Task: estimate the ML-r2SCAN meta-GGA result for lithium scandium oxide (110) in I4_1/amd, #141.
Answer: valence band maximum below the vacuum level 5.48 eV

Q: What does ML-r²SCAN+rVV10 give for Ag6V3KAs2S8 (001) in Pmmn, #59?
A: The valence band maximum below the vacuum level is 3.97 eV.

Task: estimate the ML-r2SCAN meta-GGA result for the (0001) surface of thallium cadmium selenide (Tl2Cd4Se5) in P-3m1, #164.
Answer: valence band maximum below the vacuum level 4.35 eV

Q: What does ML-r²SCAN+rVV10 give for ZnHPO4·H2O (1-10) in P-1, #2?
A: The valence band maximum below the vacuum level is 7.43 eV.